TiAl(101)/YTaO4(010); ML-r²SCAN+rVV10 with HSE06 band edges; electron barrier: 1.0 eV
amorphous Si20.7Mg17.8Ti2.9O45.7N12.9; ML-r2SCAN (remark: a learned potential made the glass); formation energy: -2.5 eV/atom